Estimates, from a fitted model

ML-estimated thermal conductivity [W/mK]:
CaGa4Se7: 0.90
Zn2Ge: 21.4
HfSbIr: 7.5
AgIr$_3$Ge$_2$: 7.7
chromium trisulfide: 5.2
Ba$_{1.5}$Sr$_{0.5}$CaP$_2$: 1.20
HfTl3F7: 0.68
Ga0.35Ge0.65: 20.7
ZnS0.95O0.05: 9.0
Si$_{0.1}$Ge$_{0.9}$Se: 1.17
GaSi0.99Sn0.01Te3: 1.00
WGd$_2$Se$_6$: 1.57
hexagonal P$_{0.2}$As$_{0.8}$Cl$_3$ (P6$_3$): 0.75
EuCuSn: 3.87
HgGa$_2$O$_4$: 4.25
CuAsO$_2$: 2.14